Estimated by a model fitted to DFT

The Sn-Ta pair (Sn_{Si}–Ta_{Si}) in β-Si₃N₄ was studied in surrogate HSE06 hybrid DFT, where its binding energy (positive if they attract) (between neutral defects) equals 0.16 eV.
The Al-Ge pair (Al_{W}–Ge_{W}) in 2H-WSe₂ was studied in ML-predicted HSE06 hybrid DFT, where its binding energy (positive if they attract) (Fermi level at the valence band's top) equals 0.2 eV.
Within ML-estimated HSE06 hybrid DFT, the Sc-Be pair (Sc_{Ga}–Beᵢ) in InGaZnO₄ (P2/m) (ordered alloy structure) is found to have a binding energy (positive if they attract) (between neutral defects) of 0.17 eV.
Within ML-estimated HSE06 hybrid DFT, B incorporated on the Zn sublattice next to Be incorporated on the Zn sublattice in zinc oxide is found to have a binding energy (positive if they attract) (B_Zn(+1) + Be_Zn(0) → B_Zn–Be_Zn(+1)) of 0.03 eV.
Within surrogate HSE06 hybrid DFT, the Na-Si pair (Na_{Ge}–Si_{Ge}) in quartz-type GeO₂ is found to have a binding energy (positive if they attract) (Na_Ge(+1) + Si_Ge(0) → Na_Ge–Si_Ge(+1)) of 0.64 eV.
The In-Cl pair (In_{Al}–Clᵢ) in wurtzite AlN was studied in ML-HSE06 hybrid DFT, where its binding energy (positive if they attract) (In_Al(0) + Cl_i(+1) → In_Al–Cl_i(+1)) equals 0.07 eV.
Within surrogate HSE06 hybrid DFT, the La-La pair (La_{Be}–La_{Be}) in wurtzite BeO is found to have a binding energy (positive if they attract) (La_Be(-1) + La_Be(-1) → La_Be–La_Be(-2)) of 1.17 eV.
The C-Cl pair (Cᵢ–Clᵢ) in wurtzite GaN (P6₃mc) was studied in ML-estimated HSE06 hybrid DFT, where its binding energy (positive if they attract) (C_i(0) + Cl_i(-1) → C_i–Cl_i(-1)) equals 1.33 eV.
Al on Cu's site next to C on O's site in Cu2O (Pn-3m) was studied in ML-HSE06 hybrid DFT, where its binding energy (positive if they attract) (Al_Cu(+2) + C_O(-1) → Al_Cu–C_O(+1)) equals 1.66 eV.
The In-N pair (In_{Si}–Nᵢ) in c-Si was studied in ML-HSE06 hybrid DFT, where its binding energy (positive if they attract) (Fermi level at the conduction band's bottom) equals 0.19 eV.
The C-Ca pair (C_{S}–Ca_{Mo}) in molybdenite (MoS₂) (P6₃/mmc) was studied in surrogate HSE06 hybrid DFT, where its binding energy (positive if they attract) (C_S(0) + Ca_Mo(0) + h⁺ → C_S–Ca_Mo(+1)) equals 1.58 eV.
Within ML-HSE06 hybrid DFT, the Ga-vacancy pair (Ga_{O}–v_{O}) in β-Ga₂O₃ is found to have a binding energy (positive if they attract) (between neutral defects) of 1 eV.